A fitted model's guesses.

Q: What does ML-DFT-PBEsol give for BiSnTi<sub>6</sub> [P-6m2]?
A: The electrical resistivity at 300 K is 100 micro-ohm cm.

Q: What does ML-DFT-r2SCAN give for ZrTa2Mn9 [R-3m]?
A: The electrical resistivity at 300 K is 127 micro-ohm cm.

Q: What does ML-DFT-PBEsol give for TiNSi<sub>4</sub> [F222]?
A: The electrical resistivity at 300 K is 22.2 micro-ohm cm.

Task: estimate the ML-DFT-r2SCAN result for Sn<sub>3</sub>Zr<sub>5</sub>B [P6<sub>3</sub>/mcm].
Answer: electrical resistivity at 300 K 61 micro-ohm cm

Task: estimate the ML-DFT-r2SCAN result for Ba<sub>3</sub>NbGe<sub>6</sub>Rh<sub>5</sub> [P-6m2].
Answer: electrical resistivity at 300 K 59 micro-ohm cm

Q: What does ML-DFT-PBEsol give for Nb<sub>3</sub>ZrB<sub>4</sub> [C2/m]?
A: The electrical resistivity at 300 K is 12.7 micro-ohm cm.

Task: estimate the ML-DFT-r2SCAN result for NdCoIn5 [P4/mmm].
Answer: electrical resistivity at 300 K 14.0 micro-ohm cm

Task: estimate the ML-DFT-r2SCAN result for RhPd<sub>3</sub>Zn<sub>4</sub>C<sub>4</sub> [C222<sub>1</sub>].
Answer: electrical resistivity at 300 K 30.4 micro-ohm cm

Q: What does ML-DFT-r2SCAN give for TaTi5Be2Si5 [P4/mbm]?
A: The electrical resistivity at 300 K is 33.7 micro-ohm cm.

Task: estimate the ML-PBEsol with spin–orbit coupling result for Cu3PTe4 [I-42m].
Answer: electrical resistivity at 300 K 55 micro-ohm cm

Task: estimate the ML-DFT-r2SCAN result for TbFeGa3 [Pm-3m].
Answer: electrical resistivity at 300 K 58 micro-ohm cm

Task: estimate the ML-DFT-r2SCAN result for Y<sub>6</sub>B [Pmma].
Answer: electrical resistivity at 300 K 187 micro-ohm cm

Q: What does ML-DFT-r2SCAN give for Ga<sub>4</sub>CuZr [I4/mmm]?
A: The electrical resistivity at 300 K is 14.1 micro-ohm cm.

Task: estimate the ML-DFT-PBEsol result for Y<sub>6</sub>C<sub>2</sub>NTe<sub>3</sub> [C2/m].
Answer: electrical resistivity at 300 K 44.4 micro-ohm cm

Task: estimate the ML-DFT-r2SCAN result for Lu3Sc9Te2Se6 [I4].
Answer: electrical resistivity at 300 K 97 micro-ohm cm

Q: What does ML-DFT-PBEsol give for Ni<sub>2</sub>CoZr [C2]?
A: The electrical resistivity at 300 K is 35.9 micro-ohm cm.